# Output of a DFT surrogate for real and hypothetical materials

According to ML-HSE06+SOC, an Al₀.₁₈₇₅Ga₀.₈₁₂₅As₀.₈₁₂₅Sb₀.₁₈₇₅/Si₀.₄₃₇₅Ge₀.₅₃₁₂₅Sn₀.₀₃₁₂₅ heterostructure, pseudomorphic on GaAs(110) (remark: this method failed a lab check) has a VBM of Al₀.₁₈₇₅Ga₀.₈₁₂₅As₀.₈₁₂₅Sb₀.₁₈₇₅ relative to Si₀.₄₃₇₅Ge₀.₅₃₁₂₅Sn₀.₀₃₁₂₅ of -0.11 eV.
According to ML-HSE06+SOC, a Si₀.₁₈₇₅Ge₀.₈₁₂₅/Si₀.₄₃₇₅Ge₀.₅₆₂₅ heterostructure, pseudomorphic on ZnSe(001) (remark: this method failed a lab check) has a VBM of Si₀.₁₈₇₅Ge₀.₈₁₂₅ relative to Si₀.₄₃₇₅Ge₀.₅₆₂₅ of 0.17 eV.
At the ML-HSE06+SOC level, In0.25Ga0.75As/In0.9375Al0.0625As0.5625Sb0.4375 on GaSb(001) (remark: this method failed a lab check) shows a VBM of In₀.₂₅Ga₀.₇₅As relative to In₀.₉₃₇₅Al₀.₀₆₂₅As₀.₅₆₂₅Sb₀.₄₃₇₅ of -0.14 eV.
According to ML-HSE06+SOC, In0.5625Ga0.4375Sb/In0.875Al0.125Sb on AlSb(110) (remark: this method failed a lab check) has a VBM of In₀.₅₆₂₅Ga₀.₄₃₇₅Sb relative to In₀.₈₇₅Al₀.₁₂₅Sb of -0.06 eV.
At the ML-HSE06+SOC level, In0.375Ga0.625As0.8125Sb0.1875/In0.5625Al0.1875Ga0.25As on InP(001) (remark: this method failed a lab check) shows a VBM of In₀.₃₇₅Ga₀.₆₂₅As₀.₈₁₂₅Sb₀.₁₈₇₅ relative to In₀.₅₆₂₅Al₀.₁₈₇₅Ga₀.₂₅As of 0.31 eV.
According to ML-HSE06+SOC, In0.3125Ga0.6875As/Al0.0625Ga0.9375As0.5P0.5 on GaAs(001) (remark: this method failed a lab check) has a VBM of In₀.₃₁₂₅Ga₀.₆₈₇₅As relative to Al₀.₀₆₂₅Ga₀.₉₃₇₅As₀.₅P₀.₅ of 0.32 eV.
At the ML-HSE06+SOC level, a Si₀.₉₆₈₇₅Ge₀.₀₃₁₂₅/Si₀.₀₆₂₅Ge₀.₉₀₆₂₅Sn₀.₀₃₁₂₅ heterostructure, pseudomorphic on GaAs(110) (remark: this method failed a lab check) shows a VBM of Si₀.₉₆₈₇₅Ge₀.₀₃₁₂₅ relative to Si₀.₀₆₂₅Ge₀.₉₀₆₂₅Sn₀.₀₃₁₂₅ of -0.59 eV.
According to ML-HSE06+SOC, AlN/In0.3125Al0.625Ga0.0625N on GaN(0001) (remark: this method failed a lab check) has a VBM of AlN relative to In₀.₃₁₂₅Al₀.₆₂₅Ga₀.₀₆₂₅N of -0.54 eV.